amorphous SiO2/HfO2 stack with an oxide layer whose cations are 50% lutetium and 50% strontium by ML-r2SCAN meta-GGA (remark: a learned potential made the glass; this method failed a lab check; the HfO2 is largely crystalline) → threshold voltage shift -0.751 V
amorphous SiO2/HfO2 with an oxide layer of 50% Te and 50% Th by ML-r2SCAN meta-GGA (remark: a learned potential made the glass; this method failed a lab check; the HfO2 is largely crystalline) → threshold voltage shift -0.590 V
amorphous SiO2/HfO2 with an oxide layer of 50% Nd and 50% Bi by ML-r2SCAN meta-GGA (remark: a learned potential made the glass; this method failed a lab check; the HfO2 is largely crystalline) → threshold voltage shift -0.669 V
amorphous SiO2/HfO2 stack with an oxide layer whose cations are 50% tellurium and 50% vanadium by ML-r2SCAN meta-GGA (remark: a learned potential made the glass; this method failed a lab check; the HfO2 is largely crystalline) → threshold voltage shift -0.665 V